These calculated values have been blurred a little, so none is exact.

In this work, the electron barrier from the lower sheet into the upper for a copper tungsten sulfide/bismuth selenide heterobilayer at the approximate r2SCAN+rVV10 with HSE06 band edges level is about 1.19 eV.
System: a Bi₂Te₂S/PtSeS heterobilayer; functional: approximate r2SCAN+rVV10 with HSE06 band edges; electron barrier from the lower sheet into the upper: about -0.3 eV.
For a system consisting of Bi2Te2S on MoSe2, the approximate r2SCAN+rVV10 with HSE06 band edges electron barrier from the lower sheet into the upper is about -1.04 eV.
Applied to Mo0.75W0.25S2 on MoSi2N4, approximate r2SCAN+rVV10 with HSE06 band edges gives the electron barrier from the lower sheet into the upper as -0.7 eV.
Approximate r2SCAN+rVV10 with HSE06 band edges | a tungsten sulfoselenide/hafnium disulfide heterobilayer | electron barrier from the lower sheet into the upper | about 1.1 eV
The value we adopt for the approximate r2SCAN+rVV10 with HSE06 band edges electron barrier from the lower sheet into the upper of a CaFI/molybdenum disulfide heterobilayer is 2.49 eV.
The approximate r2SCAN+rVV10 with HSE06 band edges data give the electron barrier from the lower sheet into the upper for BiOBr on In2Se3-oct as about 0.73 eV.
Within the approximate r2SCAN+rVV10 with HSE06 band edges approximation, the electron barrier from the lower sheet into the upper for a tin monoxide/HfSeS heterobilayer takes the value 2.22 eV.
According to approximate r2SCAN+rVV10 with HSE06 band edges, the electron barrier from the lower sheet into the upper for a PtTeS/Bi₂Te₂Se heterobilayer equals 0.23 eV.
In approximate r2SCAN+rVV10 with HSE06 band edges, the electron barrier from the lower sheet into the upper associated with a tin diselenide/germanium monohydride heterobilayer (remark: unreliable, as it has next to no gap) is about -1.5 eV.
This section concerns a titanium nitride bromide/Bi₂Te₂Se heterobilayer (remark: unreliable, as it has next to no gap), whose electron barrier from the lower sheet into the upper in approximate r2SCAN+rVV10 with HSE06 band edges is -0.9 eV.
The value we adopt for the approximate r2SCAN+rVV10 with HSE06 band edges electron barrier from the lower sheet into the upper of a ZrSSe/tungsten diselenide heterobilayer is -1.75 eV.
If you need the electron barrier from the lower sheet into the upper for PtSeS on ZrNI, approximate r2SCAN+rVV10 with HSE06 band edges gives about -0.52 eV.
In the approximate r2SCAN+rVV10 with HSE06 band edges description of Sb2Te3 on Mo0.5W0.5Se2, the electron barrier from the lower sheet into the upper is -0.71 eV.
Modelling a WTeS/molybdenum diselenide heterobilayer with approximate r2SCAN+rVV10 with HSE06 band edges, one finds that the electron barrier from the lower sheet into the upper is -0.5 eV.
Note on a PtSeTe/tungsten disulfide heterobilayer: electron barrier from the lower sheet into the upper with approximate r2SCAN+rVV10 with HSE06 band edges is about 0.21 eV.
Checked the approximate r2SCAN+rVV10 with HSE06 band edges electron barrier from the lower sheet into the upper for a WSeTe/ZrSSe heterobilayer (remark: unreliable, as it has next to no gap) and got about 1.37 eV.
